Q: What does ML-r2SCAN+U give for rhombohedral CaZrSc2O6 [R3]?
A: The gravimetric heat capacity at constant volume (298 K) is 0.612 J/(g K).

Q: What does ML-r2SCAN+U give for monoclinic CoMg2TeO6 [P2_1/c]?
A: The gravimetric heat capacity at constant volume (298 K) is 0.556 J/(g K).

Task: estimate the ML-r²SCAN result for orthorhombic Cu3VSi2S6 [Aea2].
Answer: gravimetric heat capacity at constant volume (298 K) 0.528 J/(g K)

Task: estimate the ML-r²SCAN result for orthorhombic FrCuSeS [I2_12_12_1].
Answer: gravimetric heat capacity at constant volume (298 K) 0.245 J/(g K)

Q: What does ML-r²SCAN give for hexagonal Pt2Ca [P6_3/mmc]?
A: The gravimetric heat capacity at constant volume (298 K) is 0.168 J/(g K).

Task: estimate the ML-r²SCAN result for cubic Ga12NiZn4 [Im-3m].
Answer: gravimetric heat capacity at constant volume (298 K) 0.351 J/(g K)

Q: What does ML-r²SCAN give for orthorhombic RaGeN2 [Cmce]?
A: The gravimetric heat capacity at constant volume (298 K) is 0.244 J/(g K).

Task: estimate the ML-r²SCAN result for orthorhombic Al4Co4Y3 [Immm].
Answer: gravimetric heat capacity at constant volume (298 K) 0.416 J/(g K)

Q: What does ML-r²SCAN give for orthorhombic AgNd2NaS4 [Cmcm]?
A: The gravimetric heat capacity at constant volume (298 K) is 0.340 J/(g K).

Task: estimate the ML-r²SCAN result for triclinic Zn4U4CaBa7O24 [P1].
Answer: gravimetric heat capacity at constant volume (298 K) 0.324 J/(g K)

Q: What does ML-r²SCAN give for trigonal VAc3Si3Ge3 [P-3m1]?
A: The gravimetric heat capacity at constant volume (298 K) is 0.233 J/(g K).

Task: estimate the ML-r²SCAN result for monoclinic GdAgP4O12 [C2/c].
Answer: gravimetric heat capacity at constant volume (298 K) 0.501 J/(g K)

Task: estimate the ML-r²SCAN result for CdKAsO3 [R-3].
Answer: gravimetric heat capacity at constant volume (298 K) 0.455 J/(g K)

Q: What does ML-r²SCAN give for orthorhombic Ir3Rh2Rb [Cmcm]?
A: The gravimetric heat capacity at constant volume (298 K) is 0.160 J/(g K).

Task: estimate the ML-r2SCAN+rVV10 result for tetragonal CdMg3Se4 [I-42m].
Answer: gravimetric heat capacity at constant volume (298 K) 0.372 J/(g K)

Task: estimate the ML-r2SCAN+U result for triclinic CaZnPbGa2O10 [P-1].
Answer: gravimetric heat capacity at constant volume (298 K) 0.469 J/(g K)

Task: estimate the ML-r2SCAN+U result for tetragonal V2MoO4 [I4_1/a].
Answer: gravimetric heat capacity at constant volume (298 K) 0.505 J/(g K)

Q: What does ML-r2SCAN+rVV10 give for trigonal Au6Rb4Se5 [P31m]?
A: The gravimetric heat capacity at constant volume (298 K) is 0.189 J/(g K).

Q: What does ML-r2SCAN+U give for orthorhombic RhV4Sc2Ca18O30 [Cmc2_1]?
A: The gravimetric heat capacity at constant volume (298 K) is 0.681 J/(g K).

Task: estimate the ML-r²SCAN result for cubic Sc2Si2O7 (scandium disilicate) [Fd-3m].
Answer: gravimetric heat capacity at constant volume (298 K) 0.685 J/(g K)

Q: What does ML-r²SCAN give for BaGe3 [P63/mmc]?
A: The gravimetric heat capacity at constant volume (298 K) is 0.265 J/(g K).

Q: What does ML-r²SCAN give for hexagonal Ag7Ga14Mn7SO41 [P6_3/m]?
A: The gravimetric heat capacity at constant volume (298 K) is 0.471 J/(g K).

Task: estimate the ML-r2SCAN+U result for tetragonal Ta2Co2BaO8 [I4_1/acd].
Answer: gravimetric heat capacity at constant volume (298 K) 0.341 J/(g K)

Q: What does ML-r²SCAN give for tetragonal Li2Te2 [P4_2/mnm]?
A: The gravimetric heat capacity at constant volume (298 K) is 0.342 J/(g K).

Q: What does ML-r2SCAN+U give for triclinic NiSnSr3O6 [P-1]?
A: The gravimetric heat capacity at constant volume (298 K) is 0.426 J/(g K).

Q: What does ML-r²SCAN give for orthorhombic Zr2PmF11 [Ibam]?
A: The gravimetric heat capacity at constant volume (298 K) is 0.555 J/(g K).

Task: estimate the ML-r²SCAN result for trigonal InKIO6 [P312].
Answer: gravimetric heat capacity at constant volume (298 K) 0.472 J/(g K)

Task: estimate the ML-r2SCAN+rVV10 result for monoclinic FeBa12Ge3O20 [Pm].
Answer: gravimetric heat capacity at constant volume (298 K) 0.339 J/(g K)

Q: What does ML-r²SCAN give for BaNa3Sr2In3F18 [P42nm]?
A: The gravimetric heat capacity at constant volume (298 K) is 0.560 J/(g K).

Task: estimate the ML-r²SCAN result for triclinic In4ZrMgSe3N4 [P-1].
Answer: gravimetric heat capacity at constant volume (298 K) 0.317 J/(g K)

Task: estimate the ML-r2SCAN+U result for monoclinic CrTlO4 [P2_1/c].
Answer: gravimetric heat capacity at constant volume (298 K) 0.354 J/(g K)

Q: What does ML-r²SCAN give for triclinic Cs2K2GeO4 [P-1]?
A: The gravimetric heat capacity at constant volume (298 K) is 0.402 J/(g K).